Estimates for ideal, clean interfaces

ML-predicted r2SCAN+rVV10 predicts that F-43m CdS(100) with a Pnma NdScO3(101) overlayer has a work of separation (WoS) of 1.3 J m⁻².
ML-predicted r2SCAN+rVV10 predicts that Pnnm PtGe2(010) with a P6_3/mmc Tb(10-10) overlayer has a work of separation (WoS) of 3.1 J m⁻².